Estimates for ideal, clean interfaces

cubic LaPb3(110) on orthorhombic YF3(101) / ML-r²SCAN+rVV10 (remark: this method failed a lab check: work of separation) / work per unit area to separate the interface into two free surfaces 0.6 J/m²
trigonal PdTe2(0001) on hexagonal NbSi2(0001) / ML-r²SCAN+rVV10 / work per unit area to separate the interface into two free surfaces 1.6 J/m²
trigonal BaMg2As2(10-11) on hexagonal GaN(10-10) / ML-r²SCAN+rVV10 / work per unit area to separate the interface into two free surfaces 1 J/m²
film of RuAl(110) on ZnAl2O4(001) (spinel type) / ML-r²SCAN+rVV10 (remark: this method failed a lab check: a work of adhesion's change between two substrates) / reversible work per unit area to separate the interface into two free surfaces 1.2 J/m²
Pm-3m YPd3(100) on Pm-3m RuAl(110) / ML-r²SCAN+rVV10 / work per unit area to separate the interface into two free surfaces 3.7 J/m²
I4/mcm Nb5Si3(110) on Pbcn Mo2C(111) / ML-r²SCAN+rVV10 / work per unit area to separate the interface into two free surfaces 4.4 J/m²
hexagonal Ti(10-10) on cubic PaIr3(100) / ML-r²SCAN+rVV10 / work per unit area to separate the interface into two free surfaces 6.4 J/m²
P63/mcm Zr5Ge3(10-10) on R-3m PdCoO2(0001) / ML-r²SCAN+rVV10 / work per unit area to separate the interface into two free surfaces 5.6 J/m²
cubic Ca2Ta2O7(110) on orthorhombic Y3TaO7(100) / ML-r²SCAN+rVV10 / work per unit area to separate the interface into two free surfaces 2.7 J/m²
P6222 TaGe2(10-11) on P4/nmm ZrS(001) / ML-r²SCAN+rVV10 / work per unit area to separate the interface into two free surfaces 1 J/m²
orthorhombic LaRh(111) on rhombohedral Al4C3(0001) / ML-r²SCAN+rVV10 (remark: this method failed a lab check: work of separation) / work per unit area to separate the interface into two free surfaces 1.4 J/m²
Pm-3m SrHg(110) on P-6m2 TaN(10-10) / ML-r²SCAN+rVV10 / work per unit area to separate the interface into two free surfaces 1.7 J/m²